Surrogate-model predictions for materials that may not exist

triclinic Mg3ZnSi3Sb6Se (P-1, no. 2) by ML-r²SCANh, of the electrons alone, at long wavelengths → refractive index 3.13
tetragonal ordered Hf0.5Ti0.5O2 (I41/a, no. 88) by ML-r²SCAN, of the electrons alone, at long wavelengths → refractive index 2.33